Machine-learning estimates, not calculations

Task: estimate the surrogate r2SCAN+rVV10 result for orthorhombic Y$_4$C$_5$(110) on top of β-Ta$_2$N(10$\bar{1}$0).
Answer: ideal work of separation 2.93 J/m2

Task: estimate the surrogate r2SCAN+rVV10 result for a Pb(001) coating on rock salt-type NbC(110) (remark: this method has passed no lab check, and failed one on pairs that react).
Answer: ideal work of separation 1.86 J/m2